Machine-learning estimates for materials that may not exist (not calculations):

ordered Sn$_{0.875}$Ge$_{0.125}$O$_{2}$ in Immm, Sb$_{\mathrm{Ge}}$
functional: an ML model of the study of a defect (r²SCAN, against HSE06's band edges, with one trapped carrier's self-interaction removed)
remark: further charges may be stable
defect's formation energy in mid-gap, under the growth that favours it: -1.60 eV

Zn$_{2}$Te$_{5}$ in C2/m, Al$_{\mathrm{i}}$
functional: an ML model of the study of a defect (r²SCAN+rVV10, against HSE06's band edges)
remark: further charges may be stable
defect's formation energy in mid-gap, under the growth that favours it: 1.84 eV

GaAl$_{2}$Sb$_{3}$ in Cc, Ni$_{\mathrm{Ga}}$, in the growth environment that most promotes this defect
functional: ML-r²SCAN+rVV10 with HSE06 band edges
remark: further charges may be stable
formation energy with Fermi level in mid gap: 1.58 eV

Ag$_{2}$In$_{2}$TiS$_{4}$ in P4$_{2}$/mcm, In$_{\mathrm{Ti}}$, in the growth environment that most promotes this defect
functional: ML-r²SCAN+rVV10 with HSE06 band edges
remark: further charges may be stable
formation energy with Fermi level in mid gap: 0.75 eV

CaZrV$_{2}$O$_{8}$ in I$\bar{4}$m2, Sr$_{\mathrm{Zr}}$, in the growth environment that most promotes this defect
functional: ML-r²SCAN with HSE06 band edges
remark: further charges may be stable
formation energy with Fermi level in mid gap: 2.69 eV

WHfSe$_{4}$ in P$\bar{6}$m2, W$_{\mathrm{Hf}}$, in the growth environment that most promotes this defect
functional: ML-r²SCAN+rVV10 with HSE06 band edges
remark: further charges may be stable
formation energy with Fermi level in mid gap: 0.91 eV

Cu2InAlTe4 in I-4, Rh on Cu's site
functional: an ML model of the study of a defect (r²SCAN+rVV10, against HSE06's band edges)
remark: further charges may be stable
defect's formation energy in mid-gap, under the growth that favours it: 1.87 eV

Al$_{2}$Si$_{2}$O$_{7}$ in C2/c, Ru$_{\mathrm{O}}$, in the growth environment that most promotes this defect
functional: ML-r²SCAN with HSE06 band edges
remark: further charges may be stable
formation energy with Fermi level in mid gap: 4.11 eV

Ag$_{2}$P$_{3}$ in C2/m, H$_{\mathrm{i}}$, in the growth environment that most promotes this defect
functional: ML-r²SCAN with HSE06 band edges
remark: further charges may be stable
formation energy with Fermi level in mid gap: 1.20 eV

pyrostilpnite Ag$_{3}$SbS$_{3}$, Sb$_{\mathrm{Ag}}$, in the growth environment that most promotes this defect
functional: ML-r²SCAN with HSE06 band edges
remark: further charges may be stable
formation energy with Fermi level in mid gap: 1.38 eV

CdIn$_{2}$SiAs$_{4}$ in I$\bar{4}$2m, S$_{\mathrm{As}}$, in the growth environment that most promotes this defect
functional: ML-r²SCAN+rVV10 with HSE06 band edges
remark: further charges may be stable
formation energy with Fermi level in mid gap: 0.45 eV

Ba$_{2}$DyTaO$_{6}$ in P$\bar{1}$, Dy$_{\mathrm{Ta}}$, in the growth environment that most promotes this defect
functional: ML-r²SCAN with HSE06 band edges
remark: further charges may be stable
formation energy with Fermi level in mid gap: -0.34 eV